Machine-learning estimates, not calculations

{"compound": "HfZrO4", "space_group": "Pc", "system": "W_Hf-N_i complex, an ordered alloy", "method": "ML-estimated HSE06", "complex binding energy, W_Hf(+2) + N_i(-1) → W_Hf–N_i(+1) [eV]": 1.23}
{"compound": "3C-SiC", "system": "first-neighbour pair formed by a single As atom replacing Si and Cl substituting for C", "method": "ML-estimated HSE06", "binding energy (positive if they attract) (Fermi level at the conduction band's bottom) [eV]": 0.91}